Predictions of a model fitted to DFT for possibly hypothetical materials (not first-principles results):

ML-r2SCAN+U and HSE06 run on monoclinic ScCrF₅ [C2/m] finished: electronic permittivity = 2.1
ML-r2SCAN+rVV10 run on bilayer Zr₂AsS₂ (remark: this method failed a lab check) finished: work of separation = 0.33 J/m²
an ML model of a dielectric-dependent hybrid with spin–orbit coupling run on β-Al₀.₂₅In₀.₂₅Ga₁.₅O₃/β-AlGa₀.₇₅In₀.₂₅O₃ heterojunction, pseudomorphic on β-Al₀.₂₅In₀.₂₅Ga₁.₅O₃(010) (remark: this method failed a lab check) finished: electron barrier from the first layer into the second = 0.6 eV
ML-r2SCAN+U run on trigonal SrCaMg₈O₁₀ [P312], Ca/Mg site exchange, charge: 0 finished: energy to exchange two nearby atoms = -0.3 eV